Estimates from a network trained on simulations for real and hypothetical materials.

Q: What does ML-r²SCAN give for GaSiAs glass (atomic ratio Ga:Si:As = 26:53:21) (remark: a learned potential made the glass)?
A: The static relative permittivity is 15.6.

Task: estimate the ML-r2SCAN with HSE06's shift result for Ta$_{20.7}$Ti$_{7.4}$Nb$_{1.5}$O$_{70.4}$ glass (remark: a learned potential made the glass; this method failed a lab check).
Answer: estimated optical band gap (Tauc) 4.36 eV

Task: estimate the ML-r²SCAN result for P and B on each other's sites in BaBPO5 [P3121] (charge: 0).
Answer: defect formation energy E$_{form}$ of a closely spaced antisite pair 3.06 eV

Task: estimate the ML-HSE06 result for Sr$_8$Hf$_3$Ge$_5$O$_{24}$ [I4$_1$/a, tetragonal].
Answer: estimated energy gap 5.34 eV

Q: What does ML-HSE06+SOC give for the InGaAs (In fraction 0.3125)/In$_{0.125}$Al$_{0.625}$Ga$_{0.25}$As interface grown on GaAs(001) (remark: this method failed a lab check)?
A: The electron barrier from the first layer into the second layer is 0.59 eV.

Task: estimate the ML-r2SCAN+rVV10 result for F$\bar{4}$3m BeTe (110) covered by R$\bar{3}$m NaN$_3$ (01$\bar{1}$2) (remark: this method failed a lab check).
Answer: work per unit area to separate the interface into two free surfaces 0.51 J/m^2

Task: estimate the ML-r2SCAN+rVV10 result for P6$_3$/mmc MoTe$_2$ (0001) covered by I4/mmm Ba$_2$ZrO$_4$ (110), lattice match 2 (remark: this method failed a lab check).
Answer: work per unit area to separate the interface into two free surfaces 0.36 J/m^2

Q: What does ML-r²SCAN give for Sc$_2$Cu$_2$Ga(110) surface [Immm, orthorhombic]?
A: The specific surface energy is 1.49 J/m^2.

Task: estimate the ML-r2SCAN+rVV10 with HSE06 band edges result for the R$\bar{3}$ NaBiO$_3$ (0001)/4H SiC (10$\bar{1}$0) heterojunction.
Answer: hole barrier from the film into the substrate -2.04 eV

Task: estimate the ML-r2SCAN+U+rVV10 result for Dy$_2$MnPtO$_6$ [P2$_1$/c, monoclinic] (remark: 4f levels left out).
Answer: estimated energy gap 1.73 eV

Task: estimate the ML-r²SCAN result for LaH2 on Si(110).
Answer: interface energy 0.19 J/m^2

Q: What does ML-r²SCAN give for MgRhSn$_2$ [Pnma, orthorhombic]?
A: The formation energy from the elements is -0.37 eV atom⁻¹.

Q: What does ML-r2SCAN with HSE06 band edges give for a silicon-on-arsenic substitution (Si$_{As}$) in CoAs$_2$ [P2$_1$/c, monoclinic] (Δμ at the growth limit of lowest defect ΔH$_f$) (remark: further charges may be stable)?
A: The formation energy (E$_F$ = E$_g$/2) is 0.65 eV.

Task: estimate the ML-r²SCAN result for YMo2H11C11N8 [P4/nmm] (at 300 K).
Answer: lattice thermal conductivity κ$_{pure}$ of isotopically pure material 1.87 W/(m K)

Q: What does ML-r²SCAN give for glassy NiHfCo (atomic ratio Ni:Hf:Co = 79:12:9) (remark: a learned potential made the glass)?
A: The density is 10.33 g/cm^3.

Q: What does ML-r2SCAN+rVV10 with HSE06 band edges give for B on Sb's site in InSbS3 [Pnma] (remark: further charges may be stable)?
A: The (0/−) defect level above the top of the valence band is 1.85 eV.

Q: What does ML-HSE06 on a learned potential's paths give for Ba migration by the vacancy mechanism in Ba2XeO6 [Fm-3m] (charge: 2, path: the easiest)?
A: The migration barrier E$_m$ is 1.56 eV.

Q: What does ML-r²SCAN give for a neutral nitrogen vacancy (V$_{N}$) in Sr$_2$ZnN$_2$ [I4/mmm, tetragonal] (N-rich chemical potentials)?
A: The defect formation enthalpy ΔH$_f$ is 1.80 eV.

Q: What does ML-HSE06 give for In$_5$As$_3$Se$_3$(10$\bar{1}$0) surface [P31m, trigonal] (from the bulk band edges)?
A: The ionization potential (IP) is 5.61 eV.

Task: estimate the ML-r²SCAN result for Dy$_2$PtS [Pbam, orthorhombic].
Answer: plasma frequency 2.83 eV

Task: estimate the ML-HSE06 result for Li$_2$YPuS$_4$ [P2/m, monoclinic].
Answer: ion-clamped dielectric constant 5.43

Task: estimate the ML-r2SCAN+rVV10 result for Pd (111) on a Ta$_2$C (0001) (anti-CdI2 structure) substrate (remark: this method failed a lab check).
Answer: reversible work per unit area to separate the interface into two free surfaces 5.62 J/m^2

Q: What does ML-r²SCAN give for BaCaSn [P4/nmm, tetragonal] (remark: without LO-TO splitting)?
A: The ω$_{max}$(Γ) is 190 cm⁻¹.

Task: estimate the ML-r²SCAN result for CsKSeO$_3$(01$\bar{1}$2) surface [P$\bar{3}$m1, trigonal] (from the bulk band edges).
Answer: ionization potential (IP) 5.23 eV